gold selenide (Au3Se4) [C2/m, No. 12] by ML-r2SCAN -> plasmonic quality −ε1/ε2 at 633 nm 0.21
intermetallic Hf3Au2Zn2 [Cmmm, No. 65] by ML-r2SCAN -> plasmonic quality −ε1/ε2 at 633 nm 0.18
intermetallic Th2Pd3In4 [Cmce, No. 64] by ML-r2SCAN -> plasmonic quality −ε1/ε2 at 633 nm 0.26
Ti3Rh2Cu [P4/mmm] by ML-r2SCAN -> plasmonic quality −ε1/ε2 at 633 nm 0.20
calcium rhodium iridium germanide (Ca2RhIr3Ge4) [P-4m2, No. 115] by ML-r2SCAN -> plasmonic quality −ε1/ε2 at 633 nm 0.39
intermetallic Ba3Ru4Ga4 [I-43m, No. 217] by ML-r2SCAN -> plasmonic quality −ε1/ε2 at 633 nm 0.29
intermetallic LuHf2Rh [Immm, No. 71] by ML-r2SCAN -> plasmonic quality −ε1/ε2 at 633 nm 0.08
intermetallic SrAu4Sc [Cmcm, No. 63] by ML-r2SCAN -> plasmonic quality −ε1/ε2 at 633 nm 0.33